Surrogate-model predictions

Calculations on S substituting for O next to Si at an O site in corundum (Al2O3) with surrogate HSE06 yield a reaction energy gain for S_O(0) + Si_O(+1) → S_O–Si_O(+1) of 1.47 eV. Calculations on a phosphorus atom occupying a hafnium site paired with scandium in place of one hafnium atom in m-HfO2 with ML-predicted HSE06 (remark: shallow levels aren't counted) yield a E(-2/-4) − E_VBM of 5.27 eV. Calculations on a nearest-neighbor pair of an extra, interstitial H atom and substitutional Sb on the Zr sublattice in monoclinic ZrO2 with surrogate HSE06 yield a binding energy (Fermi level at the host's own trapped hole's level) of -0.08 eV. Calculations on interstitial W atoms in charge state +3 in SiC in P63mc (4H) with surrogate r2SCAN yield a hopping barrier for long-range diffusion of 2.26 eV.